ML-r²SCANh, of the electrons alone, at long wavelengths gives SrCsSbO3 [P-3m1, no. 164] a refractive index of 1.8.
ML-HSE06 predicts that K2CuBi3S6 [R-3m] has a refractive index of 2.8.